Machine-learning estimates, not calculations

| Compound | Theory | Remark | Separation work [J/m²] |
|---|---|---|---|
| Cmcm ZrGe2(021) on P-6m2 MoP(10-10) | surrogate r2SCAN+rVV10 | - | 1.81 |
| rhombohedral PdCoO$_2$(01$\bar{1}$2) covered by monoclinic Co$_2$Al$_9$(101) | surrogate r2SCAN+rVV10 | - | 2.76 |
| Fm-3m Co2MnSi(111) on Fm-3m SrF2(111) | surrogate r2SCAN+rVV10 | this method failed a lab check: work of separation | 1.12 |
| C2/c Ta6S(10-1) on Pm-3m TbMg(110) | surrogate r2SCAN+rVV10 | - | 2.59 |
| cubic Ge(110) covered by orthorhombic LaAsTe(001) | surrogate r2SCAN+rVV10 | - | 1.02 |
| rhombohedral Ba$_3$V$_2$O$_8$(0001) covered by orthorhombic CrB(021) | surrogate r2SCAN+rVV10 | this method failed a lab check: work of separation | 0.46 |
| cubic Cu(110) covered by tetragonal Hf$_3$Si$_2$(110) | surrogate r2SCAN+rVV10 | - | 4.09 |
| cubic ScS(100) covered by cubic LaPd$_3$(100) | surrogate r2SCAN+rVV10 | - | 2.15 |